Properties predicted by machine learning for materials that may not exist

compound	space group	theory	result
Ba$_{2}$Ag$_{2}$SbP	P-6m2	ML-DFT (r2SCAN)	mean lattice thermal conductivity with one isotope of each element at 300 K by the Boltzmann equation in r2SCAN 1.9 W/(m K)
MgTiPt$_{2}$Sb$_{2}$	I-42d	ML-DFT (r2SCAN)	electronic permittivity 20